# Machine-learning estimates for real and hypothetical materials (not simulated directly)

Calculations on trigonal CaHfWO6 (P-31c) with ML-DFT-HSE06 yield an estimated band gap of 4.9 eV. Calculations on K6MgS4 (P63mc) with ML-DD-r2SCANH with spin-orbit coupling yield an estimated band gap of 4.6 eV. With ML-GW (G0W0@r2SCAN), we obtain for GaGePSe (Pbca) an estimated band gap of 1.9 eV. Calculations on rhombohedral SrNi2(PO4)2 (R-3) with ML-DFT-HSE06 yield an estimated band gap of 5.6 eV. With ML-DFT-HSE06, we obtain for orthorhombic Tl2CuOsI3Br4 (Ccc2) an estimated band gap of 1.1 eV. Calculations on trigonal CrThSbO6 (P-31c) with ML-DFT-HSE06 yield an estimated band gap of 4.7 eV. Calculations on rhombohedral Sr4Mn3ScO12 (R-3m) with ML-DFT-HSE06 yield an estimated band gap of 0.0 eV. With ML-DFT-HSE06, we obtain for trigonal Cs3BiAs2O6 (P-3m1) an estimated band gap of 3.0 eV. Calculations on rhombohedral Rb3Sc3HfSe8 (R-3m) with ML-DFT-HSE06 yield an estimated band gap of 2.0 eV. With ML-DFT-HSE06, we obtain for trigonal TiB4O2N4 (P3) an estimated band gap of 1.8 eV. Calculations on cubic Mg3Zn2Sb6SI8 (F-43m) with ML-QSGW yield an estimated band gap of 2.1 eV. With ML-GW (G0W0@r2SCAN), we obtain for rhombohedral Ba2ZnC6O6N6 (R-3) an estimated band gap of 6.9 eV. Calculations on RuWO4N (P-421m) with ML-DFT-HSE06 yield an estimated band gap of 0.7 eV. With ML-DFT-HSE06, we obtain for HfTi15O32 (I-42m) an estimated band gap of 3.8 eV. With ML-DFT-HSE06, we obtain for triclinic Ag16Cu8BaO4(AsO4)7 (P1) an estimated band gap of 0.8 eV. With ML-DFT-HSE06, we obtain for monoclinic Fr3YBi2Se6 (C2/m) an estimated band gap of 2.3 eV. Calculations on trigonal Ba16Ti15TeO48 (P-3) with ML-DFT-HSE06 yield an estimated band gap of 2.5 eV. Calculations on Na2Cd3GeO6 (C2/m) with ML-DFT-HSE06 yield an estimated band gap of 2.4 eV. With ML-G0W0 with spin-orbit coupling, we obtain for trigonal BiSc(PO4)2 (P-3m1) an estimated band gap of 5.6 eV. With ML-DFT-HSE06, we obtain for monoclinic FeCr4Al (C2/m) an estimated band gap of 0.0 eV. Calculations on triclinic Ba2Mg2Co3SbO26 (P-1) with ML-DFT-HSE06 yield an estimated band gap of 2.6 eV. Calculations on K2NbSbO6 (P4/mmm) with ML-DFT-HSE06 yield an estimated band gap of 2.2 eV. With ML-DFT-HSE06, we obtain for CuNi2AsO6 (P1) an estimated band gap of 1.8 eV. Calculations on rhombohedral Sc16Zr15MoO56 (R-3m) with ML-DFT-HSE06 yield an estimated band gap of 2.2 eV. Calculations on Na3NiMn2O6 (C2/m) with ML-DFT-HSE06 yield an estimated band gap of 2.1 eV. Calculations on monoclinic Cd2AuGaTe2S2 (Cm) with ML-DFT-HSE06 yield an estimated band gap of 0.4 eV. Calculations on rhombohedral ordered Ba0.5Ca0.5O (R-3m) with ML-DFT-HSE06 yield an estimated band gap of 3.7 eV. Calculations on orthorhombic ZnV2O6 (Pbcn) with ML-DFT-HSE06 yield an estimated band gap of 3.5 eV. Calculations on orthorhombic Ta3MoNi2B4 (Amm2) with ML-DFT-HSE06 yield an estimated band gap of 0.0 eV. With ML-DD-r2SCANH with spin-orbit coupling, we obtain for Na3Li3As2 (P-3m1) an estimated band gap of 1.6 eV. With ML-DFT-HSE06, we obtain for monoclinic Ca4Si6Sn2Te9O9 (C2/c) an estimated band gap of 2.0 eV. Calculations on tetragonal CdZn2BeTe4 (P-42m) with ML-DFT-HSE06 yield an estimated band gap of 2.4 eV.